- FeV₃Zr₂ [P31m], Vac_Zr⁰, μ_Zr at the Zr-rich limit: ML-r2SCAN formation enthalpy 3.76 eV
- WFeLaNaO₆ [P2₁], V_W⁰, μ_W at the W-rich limit: ML-r²SCAN+U formation enthalpy 6.07 eV
- InZn [R3̄m], V_In⁰, μ_In at the In-rich limit: ML-r2SCAN formation enthalpy 0.42 eV
- La₃B₂As₅ [P2₁/c], V_As⁰, μ_As at the As-rich limit: ML-r2SCAN formation enthalpy 2.26 eV